Re3Fe13(1 3 3) surface in Amm2, no. 38 by ML-r2SCAN => work function Φ 4.6 eV
amorphous As25Ge4Te64S7 by ML-r2SCAN+rVV10 (remark: a learned potential made the glass) => Young's modulus (Y) 19 GPa
BaCa2Te3 in P-3m1, no. 164 by ML-r2SCAN => isotope-pure κph at room temperature, averaged over directions (BTE, r2SCAN) 4 W m-1 K-1
single-layer InSe/TaSe2 interface by ML-r2SCAN+rVV10 with HSE06 band edges (remark: this method failed a lab check) => Schottky barrier height for electrons 1.4 eV
PClF4 in Cmcm, no. 63 by ML-r2SCAN+rVV10 => effective hole mass 7 m0
non-crystalline silicon yttrium strontium oxynitride (Si0.62Y0.2Sr0.18O0.951N0.512) by ML-HSE06 (remark: a learned potential made the glass) => estimated electronic gap counting tail states 4.3 eV
a-InTaO4/single-layer WS2 insulator-semiconductor interface by ML-r2SCAN with hybrid band edges (remark: a learned potential made the glass; this method failed a lab check) => conduction band offset (InTaO4 relative to WS2) 0.2 eV
single-layer MoSe2/Nb2CS2 interface by ML-r2SCAN+rVV10 => unrelaxed work of separation W_sep 0.4 J/m^2